* α-Ta, isolated Mn solute atom: ML-r2SCAN enthalpy of dissolution of the solute from its elemental form 0.27 eV
* CaCl2F7 in P1, (0 0 1)-oriented surface: ML-r2SCAN γ_surf 0.11 J/m2
* amorphous Al13As23Se46Te18: ML-r2SCAN+D3 (remark: a learned potential made the glass) ΔEf -0.20 eV/atom
* hexagonal Sr(0001)/cubic SrTiO3(110): ML-r2SCAN+rVV10 (remark: this method failed a lab check) W_sep 1.65 J/m2
* BCaMn2O6 in P21/c: ML-HSE06, on the structure from r2SCAN+U ion-clamped dielectric constant 5.28
* K2NbO6Ta in Cm, oxygen vacancy defect: ML-r2SCAN with HSE06 band edges (remark: further charges may be stable) trap level Et − Ev (-/0) 3.64 eV
* MnRu4 in Im-3m, (411) surface: ML-r2SCAN WF 4.53 eV
* CaFeO4V in P21/c: ML-r2SCAN+U modulus of elasticity in shear 81 GPa
* BrC2CsN2Ni in I4/mmm: ML-r2SCAN and HSE06 ion-clamped dielectric constant 3.03
* Br2CsIPb in P4/mbm: ML-QSGW estimated electronic band gap 2.92 eV
* As2Pd7Sn in I4/mmm: ML-r2SCAN bulk modulus K 153 GPa
* NOPS2Sn in P1: ML-r2SCAN+rVV10 bulk modulus K 28.7 GPa